Machine-learning estimates for real and hypothetical materials (not first-principles results)

With ML-r2SCAN+rVV10 with HSE06 band edges, we obtain for a body-centered cubic Mo (110)/orthorhombic Sc$_{2}$S$_{3}$ (001) Schottky contact (remark: this method failed a lab check) an n-type barrier height of 0.17 eV.

Calculations on an orthorhombic WTe$_{2}$ (001)/orthorhombic Au$_{2}$O$_{3}$ (010) Schottky contact with ML-r2SCAN+rVV10 with HSE06 band edges (remark: this method failed a lab check) yield an n-type barrier height of 1.23 eV.